Estimates for ideal, clean interfaces

formula  functional  remark  work of separation [J/m²]
WN(0001) grown on CoSi₂(111)  surrogate r2SCAN+rVV10  -  4.89
PaAs₂(001) grown on Al₅C₃N(0001)  surrogate r2SCAN+rVV10  this method failed a lab check: work of separation  0.57
Cmcm ScSi(010) on P63/mmc Be(0001)  surrogate r2SCAN+rVV10  -  2.34
BaMoO₃(100) grown on TbTe(100)  surrogate r2SCAN+rVV10  -  1.45